Estimated by a model fitted to DFT

When Fm-3m TiN(100) on Pa-3 PdSb2(100) is calculated with ML-predicted r2SCAN+rVV10, the work of interfacial separation is 1.05 J/m2.